# Properties predicted by machine learning (not calculations)

Bi3LiO8 [Cmmm] was studied in ML-r2SCAN+rVV10, where its estimated band gap equals 0.00 eV.
amorphous Mg-W-Nb-O (cation ratio Mg:W:Nb = 53:24:23) was studied in ML-r2SCAN+rVV10 (remark: a learned potential made the glass), where its Young's modulus of elasticity equals 80 GPa.
Within ML-r2SCAN, ordered BaAg2Ga1.5In0.5 [P-4m2] is found to have a bare plasma frequency ω_pl of 4.25 eV.
Within ML-r2SCAN, Sn6Cu3Ir8Zr7Sc3Au4Sb4 [Pm] is found to have an optical dielectric constant calculated with r2SCAN of 18.4.
the AlY/a-SiO2 interface was studied in ML-r2SCAN (remark: a learned potential made the glass), where its unrelaxed W_sep equals 2.35 J m-2.
Neutral V(Ca) in CaIr2O(OH)6·2H2O [P-1] (Ca-rich chemical potentials) was studied in ML-r2SCAN+rVV10, where its defect formation energy equals 6.83 eV.
Within ML-r2SCAN+rVV10, TlScH6SeS4 [P-1] is found to have a bulk modulus B of 14.5 GPa.
Within ML-r2SCAN, Al2TeSe4 [I4/m] (calculated at 300 K) is found to have a lattice thermal conductivity κ_l in the absence of isotopic disorder of 4.8 W/m·K.
single-layer MoSi2N4 supported on Nb (110) was studied in ML-r2SCAN+rVV10, where its unrelaxed work of adhesion equals 0.49 J m-2.
Within ML-r2SCAN with HSE06 band edges, Cu on Be's site in Be2Ge2AsP3 [C2] (remark: further charges may be stable) is found to have a (0/-1) CTL above the VBM of 0.27 eV.
Within ML-r2SCAN+rVV10 with HSE06 band edges, Cl(Se) in ordered In0.5GaAl0.5Se3 [C2/c] (remark: further charges may be stable) is found to have a (0/-1) CTL above the VBM of 1.57 eV.
Within ML-r2SCAN+rVV10, P63/mmc Mg(0001) on P-3m1 CaO2H2(0001) (remark: this method failed a lab check) is found to have a work per unit area to separate the interface into two free surfaces of 0.23 J m-2.
a Nb (110) coating on CrB-structured TaB (111) was studied in ML-r2SCAN+rVV10 (remark: this method failed a lab check), where its reversible work per unit area to separate the interface into two free surfaces equals 4.82 J m-2.
K on Ba's site in Ba3GaAs3 [Pnma] was studied in ML-r2SCAN+rVV10 with HSE06 band edges (remark: further charges may be stable), where its (0/-1) CTL above the VBM equals 0.05 eV.
Tc2Ta2C3 [C2/m] was studied in ML-PBEsol, where its formation energy from the elements equals -0.32 eV per atom.
amorphous La19.1Si18.4O56.9N5.6 was studied in ML-r2SCAN (remark: a learned potential made the glass), where its formation energy equals -3.20 eV per atom.
Within ML-r2SCAN, PtLa2O5 [P42/m] (remark: without LO-TO splitting) is found to have an ω_max(Γ) of 655 cm^-1.
Within ML-r2SCAN, Ag16Rh15InGe16 [I-42m] is found to have an estimated band gap of 0.00 eV.
amorphous gallium-germanium-sulfur (19 at.% Ga, 24 at.% Ge and 57 at.% S) was studied in ML-r2SCAN+rVV10 (remark: a learned potential made the glass), where its Young's modulus of elasticity equals 35.2 GPa.
Within ML-r2SCAN, the (100) surface of Mg6SnO8 [P4332] is found to have an ionization potential (IP) of 5.56 eV.
Neutral V(Sb) in YSbS3 [Pnma] (Sb-rich chemical potentials) was studied in ML-r2SCAN+rVV10, where its defect formation energy equals 2.90 eV.
Within ML-r2SCAN on a learned potential's paths, Cu migration by the interstitial mechanism in Cu3Sn [P42/n] (path: the easiest) is found to have a migration barrier of 0.10 eV.
The (010) face of ZnAg3La2 [Cm] was studied in ML-r2SCAN, where its r2SCAN-calculated hydrogen adsorption energy ΔE_H equals -0.71 eV.
The (010) surface of Ti2Rh3Ge [Cmmm] was studied in ML-r2SCAN, where its work function φ equals 4.46 eV.